ML estimates for materials that may not exist:

Ti6Nb5O (C2/m), (131) face / ML-DFT-r2SCAN / surface energy: 2.09 J/m²
CaYAu2Ga4 (Amm2), (100) face / ML-DFT-r2SCAN / surface energy: 1.19 J/m²
FeIr7 (Fm-3m), (110) face / ML-DFT-r2SCAN / surface energy: 2.97 J/m²
BaPd2Al (Pmmn), (001) face / ML-DFT-r2SCAN / surface energy: 0.47 J/m²
ReCo2Ir (Cmcm), (011) face / ML-DFT-r2SCAN / surface energy: 2.82 J/m²
La2(SO4)3 (R-3c), (20-25) surface / ML-DFT-r2SCAN / surface energy: 0.44 J/m²
CuAlSnS4 (P4122), (110) face / ML-r2SCAN+rVV10 / surface energy: 0.72 J/m²
YNpS2 (P63/mmc), (10-10) surface / ML-r2SCAN+rVV10 / surface energy: 1.21 J/m²